Calculated results with some random noise added

| formula | symmetry | system | theory | remark | result |
|---|---|---|---|---|---|
| monoclinic HfO2 | - | Mg_Hf-H_i pair | approximate HSE06 | - | charge-conserving binding energy for Mg_Hf(-2) + H_i(+1) → Mg_Hf–H_i(-1) 1.26 eV |
| BAs | F-43m | interstitial germanium diffusion, zinc-blende, charge 0 | approximate r2SCAN | - | kinetic barrier to long-range diffusion (in all three dimensions) 2.06 eV |
| 4H-SiC | - | B on C's site next to Ge on Si's site | approximate HSE06 | - | binding energy (positive if they attract) (Fermi level at the valence band's top) 0.1 eV |
| rutile TiO2 | - | single O vacancy adjacent to one Mg atom in place of a host Ti atom | approximate HSE06 | sensitive to the host's soft mode | binding energy for Mg_Ti(-2) + v_O(+1) → Mg_Ti–v_O(-1) 0.24 eV |
| cubic Y2O3 | Ia-3 | nearest-neighbour configuration of Hf at a site normally held by Y and N occupying one O site | approximate HSE06 | at or just beyond a band edge in HSE06 | charge transition level (-1/-2) below the conduction band minimum -0.23 eV |
| beta-Ga2O3 | C2/m | substitutional Al on the Ga site and N at a site normally held by O side by side | approximate HSE06 | Al_Ga–N_O(+5) may not be converged; Al_Ga–N_O(+4) has rearranged away from the named sites; the host may rearrange around Al_Ga–N_O(+4); the host may rearrange around Al_Ga–N_O(+5) | +5/+4 level relative to the VBM 0.53 eV |
| Si3N4 | - | Cr_int in the +1 charge state, β-phase, unpaired electrons: 5 | approximate r2SCAN | - | rate-limiting migration barrier (along [0 0 1]) 0.28 eV |
| quartz-type GeO2 | - | mobile interstitial B, q = +3 | approximate r2SCAN | r2SCAN's barrier changed by +0.32 eV from the smaller supercell to the larger, so it may not be converged in the cell's size | migration energy (along [0 0 1]) 1 eV |